The Al(Sn) defect in SnO₂ in P4₂/mnm was studied in ML-HSE06 hybrid DFT (remark: further charges may be stable), where its E_CBM - E(+/0) equals 2.4 eV.
Within ML-r2SCAN+rVV10, Heusler Co₂FeSi(100) covered by fcc Pt(110) is found to have a ΔΦ (Pt relative to Co₂FeSi) of 1.3 eV.
Within ML-r2SCAN meta-GGA, GaPd2Si2 in P4/nmm is found to have a C_abs/V of a small sphere in water (700–1350 nm) of 5.8 μm²/μm³.
Within ML-r2SCAN+rVV10 with HSE06 band edges, Pm on K's site in CsK2Sb in Fm-3m (in the growth that favours it most) (remark: further charges may be stable) is found to have a formation energy at the VBM for charge state +1 of 0.2 eV.
Within ML-r2SCAN+U, BaFeO₂ in P3₁21 is found to have an energy of the lowest non-ferromagnetic order relative to the ferromagnetic state of -84 meV per magnetic atom.
CoInWO₆ in P4₂nm was studied in ML-r2SCAN+U shifted to the HSE06 gap, where its refractive index in the long-wavelength limit equals 2.3.
Within ML-r2SCAN+rVV10, Mg₃MnTe₄ in P4̄3m is found to have a predicted volume deformation potential of the minimum direct band gap of 0.8 eV.
Within ML-r2SCAN meta-GGA, Ti₉AgSn₄Pd₃ in Immm is found to have a calculated density of 7.4 g cm⁻³.
Within ML-r2SCAN meta-GGA, Zr₂Sn₂Ir₂ZnIn in P4̄m2 is found to have a reflectivity at the dip wavelength of 47 %.
Within ML-r2SCAN meta-GGA, ScRhIrIn in Pmmm is found to have a Fermi velocity v_F (rms) of 5.9 ×10⁵ m/s.
Within ML-r2SCAN meta-GGA, Zr₃Ni₂ in I4/mmm is found to have a spontaneous magnetization of 0.04 T.
Within ML-r2SCAN+U+rVV10, Cs2MgNiCl6 in P-3m1 is found to have an energy offset ΔE to the next same-spin valence band of 0.01 eV.
MgTa₂N₄ in P6₃mc was studied in ML-r2SCAN meta-GGA, where its frequency of the uppermost LO branch as q → 0 equals 820 cm-1.
CsAsSe₂ in P1̄ was studied in ML-r2SCAN+rVV10, where its Young's modulus (Y) equals 17 GPa.
Within ML-r2SCAN meta-GGA, Zr6Cu2Mo9W3 in R-3m is found to have a minimum principal-axis bare plasma energy ħω_p,min of 3.2 eV.
Within ML-r2SCAN+rVV10, MgBeTe₂ in P3m1 is found to have an effective electron mass in the c direction of 0.5 m_e.
Within ML-r2SCAN+rVV10, C₆H₃Cl₃O₂ in P2₁2₁2₁ is found to have a splitting of the top two valence bands of 0.00 eV.
Within ML-r2SCAN+rVV10, ordered TlGa₀.₅Al₀.₅Te₂ in I4̄2m is found to have a calculated density of 6.8 g cm⁻³.
Sr₂Rh₄Sn₃Bi in P4̄m2 was studied in ML-r2SCAN meta-GGA, where its DOS at E_F with SOC equals 0.53 per eV per atom.
NiSnSi₂O₇ in C2 was studied in ML-r2SCAN+U, where its Young's modulus (Y) equals 199 GPa.
Ti2Cd6PW2 in Cmmm was studied in ML-r2SCAN meta-GGA, where its spectral reflectance R(λ) at 650 nm equals 56 %.
Within ML-HSE06 hybrid DFT, Na₂AgLaBr₆ in P2₁/c is found to have a predicted direct gap E_g^dir of 4.8 eV.
ScRhAuCu in Pmmm was studied in ML-r2SCAN meta-GGA, where its cohesive energy including spin-orbit coupling equals 4.8 eV/atom.